ML estimates for materials that may not exist (not calculations).

Calculations on HfCo₆Ge₅ (P4mm, tetragonal) with ML-r2SCAN meta-GGA yield a largest spin moment within a sphere of 0.88 μB.
With ML-r2SCAN meta-GGA, we obtain for Sr₃Fe₄Ge₄ (I4̄3m, cubic) a largest spin moment within a sphere of 2.76 μB.
Calculations on TaZnCo (Imma, orthorhombic) with ML-r2SCAN meta-GGA yield a largest spin moment within a sphere of 1.30 μB.
With ML-r2SCAN+U, we obtain for MgZnNiGeTi₄O₁₂ (P1, triclinic) a largest spin moment within a sphere of 1.68 μB.
Calculations on CsMnAlF₆ (Imma, orthorhombic) with ML-r2SCAN+U yield a largest spin moment within a sphere of 4.27 μB.
Calculations on Co7Ni2 (Cmcm) with ML-r2SCAN meta-GGA yield a largest spin moment within a sphere of 2.03 μB.
With ML-r2SCAN+U, we obtain for CsFrCuF₄ (Cmcm, orthorhombic) a largest spin moment within a sphere of 0.74 μB.
With ML-r2SCAN meta-GGA, we obtain for YFeSb (I4/mmm) a largest spin moment within a sphere of 2.80 μB.
Calculations on MnRhSi (Pnma, orthorhombic) with ML-r2SCAN meta-GGA yield a largest spin moment within a sphere of 3.87 μB.
With ML-r2SCAN+rVV10, we obtain for CsMnZrTe5 (Pmma) a largest spin moment within a sphere of 4.05 μB.
With ML-r2SCAN meta-GGA, we obtain for In₂PtIrO₈ (P2/m, monoclinic) a largest spin moment within a sphere of 0.65 μB.
With ML-r2SCAN meta-GGA, we obtain for La₇ScFe₈Co₈Ge₁₆ (P2/m, monoclinic) a largest spin moment within a sphere of 2.65 μB.
With ML-r2SCAN meta-GGA, we obtain for K₂Zr₃Cu₆Bi₆ (C2/m, monoclinic) a largest spin moment within a sphere of 0.30 μB.
Calculations on Sr₂GdZn₁₇Pd₂Rh₂ (P3m1, trigonal) with ML-r2SCAN meta-GGA yield a largest spin moment within a sphere of 7.04 μB.
With ML-r2SCAN meta-GGA, we obtain for YVSb (I4/mmm) a largest spin moment within a sphere of 2.17 μB.
With ML-r2SCAN+U, we obtain for Zn14CoFeO16 (P63mc) a largest spin moment within a sphere of 3.61 μB.
Calculations on KRbLi₂PuS₄ (P1, triclinic) with ML-r2SCAN+rVV10 yield a largest spin moment within a sphere of 3.96 μB.
Calculations on CaMn₂Si₄O₁₂ (P1, triclinic) with ML-r2SCAN+U yield a largest spin moment within a sphere of 3.44 μB.
Calculations on SrFeGaSe (P4/nmm, tetragonal) with ML-r2SCAN meta-GGA yield a largest spin moment within a sphere of 2.82 μB.
With ML-r2SCAN+rVV10, we obtain for B₁₂H₁₂CuN₄O₄ (C2/c, monoclinic) a largest spin moment within a sphere of 0.66 μB.
With ML-r2SCAN+U, we obtain for CuCa₂F₆ (P4₂/mnm, tetragonal) a largest spin moment within a sphere of 0.83 μB.
With ML-r2SCAN+U, we obtain for SrMnFe2O5 (Pbca) a largest spin moment within a sphere of 3.93 μB.
With ML-r2SCAN meta-GGA, we obtain for Mg₄ZrTiCo₂Pd₅ (I4/mcm, tetragonal) a largest spin moment within a sphere of 1.55 μB.
Calculations on Pt₂MnZnC (P4/mmm, tetragonal) with ML-r2SCAN meta-GGA yield a largest spin moment within a sphere of 3.28 μB.
With ML-r2SCAN+U, we obtain for AgMnIrO₆ (P3̄1c, trigonal) a largest spin moment within a sphere of 2.48 μB.
With ML-r2SCAN+rVV10, we obtain for LiBaCeS₃ (Cmcm, orthorhombic) a largest spin moment within a sphere of 0.95 μB.
With ML-r2SCAN meta-GGA, we obtain for Fe4MnAu5 (P4/mmm) a largest spin moment within a sphere of 3.94 μB.
Calculations on Y₃FeSn₁₂ (P4/mmm, tetragonal) with ML-r2SCAN meta-GGA yield a largest spin moment within a sphere of 2.96 μB.
Calculations on Zr₆Al₂Ga₁₅Ir₁₁ (I4̄, tetragonal) with ML-r2SCAN meta-GGA yield a largest spin moment within a sphere of 0.28 μB.
Calculations on La3Zr2Ga7Co8 (Imm2) with ML-r2SCAN meta-GGA yield a largest spin moment within a sphere of 1.43 μB.
With ML-r2SCAN meta-GGA, we obtain for V₂Rh₅Ge (Pbam, orthorhombic) a largest spin moment within a sphere of 1.09 μB.
Calculations on TiRu5 (Cmmm) with ML-r2SCAN meta-GGA yield a largest spin moment within a sphere of 0.46 μB.